Surrogate-model predictions for known or invented materials (not calculations):

Calculations on amorphous Ge57In18Sc17La8 oxide with ML-HSE (remark: a learned potential made the glass) yield a predicted energy gap including band tails of 4.53 eV.
With ML-r2SCAN on a learned potential's paths, we obtain for V_{Te} migration in manganese telluride (Fm-3m) (ion charge: -2, path: the easiest) a diffusion barrier of 1.38 eV.